At the ML-r²SCAN level, Nd$_5$Cr$_2$O$_{12}$ in C2/m (remark: 4f moments left out) shows a lead of parallel spins over the best other order of 1 meV per magnetic atom.
According to ML-r²SCAN, CuV$_4$(PO$_4$)$_6$ in P$\bar{1}$ has a Debye temperature of 586 K.
According to ML-r2SCAN+rVV10 shifted to the HSE06 gap, LiGe$_2$MoO$_6$ in C2/c has an onset of direct absorption at 10 per μm of 4.83 eV.
At the ML-r2SCAN with HSE06 band edges level, the K vacancy in KZn2(BO3)F2 in R32, #155 (remark: further charges may be stable) shows a transition level below conduction band (0/-1) of 4.72 eV.
According to ML-r²SCAN, CuGa4 in Cmmm has a hydrostatic bulk modulus of 71 GPa.
According to ML-r²SCAN, Sc$_8$CSe$_3$S$_4$ in P$\bar{4}$2m has a rms Fermi velocity of 3.90 ×10⁵ m/s.
According to ML-r2SCAN+rVV10, Mn$_2$TaS$_6$ in C2/m has an elastic constant (C44) of 26.4 GPa.
At the ML-r²SCAN level, CoRuH9 in P63/mmc shows a hole mass (along c) of 2.12 m_e.